Rough figures, taken from calculations and perturbed at random

approximate HSE06 run on monoclinic HfO2, nearest-neighbour configuration of the Sc_Hf substitutional defect and a single Sr atom replacing Hf (remark: the host may rearrange around Sc_Hf–Sr_Hf(0); the host may rearrange around Sr_Hf(0)) finished: neutral binding energy = 1.03 eV